InSbF6 (R-3) by ML-r²SCAN -> E_coh 3.64 eV per atom
Ga2Au2CaBa (P-3m1, No. 164) by ML-r²SCAN -> E_coh 3.51 eV per atom
K4SiNp3S8 (R-3m, No. 166) by ML-r²SCAN+rVV10 -> E_coh 4.67 eV per atom
Na2ScInTe4 (R-3m) by ML-r²SCAN -> E_coh 3.25 eV per atom
Mo7Ga5La20O44 (Pm, No. 6) by ML-r²SCAN -> E_coh 6.45 eV per atom
Fe14Zn6VZr6Se (R-3m, No. 166) by ML-r²SCAN -> E_coh 4.29 eV per atom
PuCr3Cu2S8 (Pmna, No. 53) by ML-r²SCAN -> E_coh 4.29 eV per atom
Fr2Rb4Ba3Br12 (P-1) by ML-r²SCAN -> E_coh 3.44 eV per atom
GdAgSeS (R3m, No. 160) by ML-r²SCAN -> E_coh 4.59 eV per atom
AgVBSeF9 (P-1, No. 2) by ML-r²SCAN+rVV10 -> E_coh 4.38 eV per atom
PdMg2La (Cmcm, No. 63) by ML-r²SCAN -> E_coh 3.39 eV per atom
CuAuHf2 (P4/mmm, No. 123) by ML-r²SCAN -> E_coh 5.30 eV per atom